a-ZrHfTi (atomic ratio Zr:Hf:Ti = 53:31:16) by ML-r2SCAN meta-GGA (remark: a learned potential made the glass) => gravimetric density 8.51 g cm⁻³
a-FeGaBP (atomic ratio Fe:Ga:B:P = 73:3:11:13) by ML-r2SCAN meta-GGA (remark: a learned potential made the glass) => gravimetric density 7.13 g cm⁻³
amorphous Si61Al20La19 oxide by ML-r2SCAN+rVV10 (remark: a learned potential made the glass) => gravimetric density 3.30 g cm⁻³
non-crystalline TiTe (atomic ratio Ti:Te = 11:89) by ML-r2SCAN+rVV10 (remark: a learned potential made the glass) => gravimetric density 5.53 g cm⁻³
non-crystalline B24.8Ge9.6Nb2.6O63 by ML-r2SCAN+rVV10 (remark: a learned potential made the glass) => gravimetric density 2.62 g cm⁻³
amorphous Ta48Zn27Al14Ti11 oxide by ML-r2SCAN+rVV10 (remark: a learned potential made the glass) => gravimetric density 6.54 g cm⁻³
non-crystalline GeSbTe (atomic ratio Ge:Sb:Te = 60:14:26) by ML-r2SCAN+rVV10 (remark: a learned potential made the glass) => gravimetric density 5.52 g cm⁻³
amorphous Zn65W19La16 oxide by ML-r2SCAN+rVV10 (remark: a learned potential made the glass) => gravimetric density 6.23 g cm⁻³
non-crystalline Ge14.8W11.2Si3.6O70.4 by ML-r2SCAN+rVV10 (remark: a learned potential made the glass) => gravimetric density 4.29 g cm⁻³
non-crystalline BiTeS (atomic ratio Bi:Te:S = 10:62:28) by ML-r2SCAN+rVV10 (remark: a learned potential made the glass) => gravimetric density 5.20 g cm⁻³
non-crystalline Zn33.4Si7.7In4.1O54.9 by ML-r2SCAN+rVV10 (remark: a learned potential made the glass) => gravimetric density 5.06 g cm⁻³
non-crystalline GeSeS (atomic ratio Ge:Se:S = 41:47:12) by ML-r2SCAN+rVV10 (remark: a learned potential made the glass) => gravimetric density 4.26 g cm⁻³